Values estimated by a neural network for possibly hypothetical materials (not first-principles results).

[ML-HSE06] Ti4La3SrO12 [P1]: predicted band gap = 1.2 eV
[ML-r2SCAN with hybrid band edges] Nb0.6Ga0.4O2.1/4H-SiC gate stack (remark: a learned potential made the glass; this method failed a lab check): conduction-band offset ΔE_c (Nb0.6Ga0.4O2.1 minus 4H-SiC) = 0.0 eV
[ML-r2SCAN] Hg4Ti4La3B [Cm]: bulk modulus B_0 = 72 GPa
[ML-r2SCAN+rVV10 with HSE06 band edges] 1L-HfS2 on a Zr (10-10) electrode (remark: this method failed a lab check): n-type Schottky barrier = 0.5 eV